A fitted model's guesses for materials that may not exist (not calculations)

ML-DFT-r2SCAN gives orthorhombic Ca6TaZn5 (Immm) a predicted band gap of 0.00 eV.
ML-DFT-HSE06 gives H on S's site in CdIn4As4S (R3m) (remark: further charges may be stable) a (0/+) thermodynamic transition level above the valence band edge of 0.45 eV.
ML-DFT-HSE06 gives antisite Sb on the Al sublattice in tetragonal ordered AlAs0.5Sb0.5 (P-4m2) (remark: further charges may be stable) a (0/+) thermodynamic transition level above the valence band edge of 0.90 eV.
ML-r2SCAN+rVV10 gives amorphous Nb87Sb8W5 oxide (remark: a learned potential made the glass) an energy of formation ΔE_f of -2.71 eV atom⁻¹.
ML-r2SCAN+rVV10 gives bilayer Na2Hf(OH)6 (remark: this method failed a lab check) a work of separation of 0.456 J/m².
ML-DFT-r2SCAN gives the dilute limit of Sn doping in hexagonal zirconium (Zr) (P63/mmc) an E_sol relative to the pure solute element of -1.29 eV.
ML-r2SCAN+rVV10 gives Fm-3m CaSe(100) on P63/mmc Ru(0001) (remark: this method failed a lab check) a work of separation of 1.56 J/m².
ML-DFT-HSE06 predicts that monoclinic Al5Mo2O10 (010) (Cc) (from the bulk band edges) has an ionization potential of 5.88 eV.